Ge$_{3}$O$_{20}$Ti$_{7}$ [Cmmm], (1 3 0) slab | ML-DFT-r2SCAN | ionization potential: 7.56 eV
As$_{3}$CaFeO$_{12}$Sn [R3c], (11$\bar{2}$0) slab | ML-r2SCAN+U | ionization potential: 7.95 eV
BaHgSe$_{2}$ [R$\bar{3}$m], (0001) slab | ML-r2SCAN+rVV10 | ionization potential: 5.89 eV
rubidium auride (RbAu) [Cmcm], (0 1 0) slab | ML-DFT-r2SCAN | ionization potential: 2.27 eV
CdO$_{6}$TeTi [P312], (0001) slab | ML-r2SCAN+U | ionization potential: 7.31 eV
AlV3O6F6 [R-3c], (11-20) surface | ML-r2SCAN+rVV10 | ionization potential: 9.38 eV
HgSe$_{4}$Sr$_{3}$ [I4/mmm], (1 0 0) slab | ML-r2SCAN+rVV10 | ionization potential: 4.68 eV
Hg$_{2}$MgSTe$_{2}$ [Cmc2$_{1}$], (1 0 0) slab | ML-r2SCAN+rVV10 | ionization potential: 5.69 eV
Cs2SnSe2S [Cmc21], (100) surface | ML-r2SCAN+rVV10 | ionization potential: 4.46 eV
O$_{12}$Rb$_{4}$Zr$_{5}$ [P$\bar{3}$m1], (10$\bar{1}$1) slab | ML-r2SCAN+rVV10 | ionization potential: 4.70 eV
ClHf$_{2}$O$_{5}$Y [P2$_{1}$/c], (1 0 0) slab | ML-r2SCAN+rVV10 | ionization potential: 7.90 eV
C$_{26}$H$_{26}$S$_{2}$ [P$\bar{1}$], (0 0 1) slab | ML-r2SCAN+rVV10 | ionization potential: 4.24 eV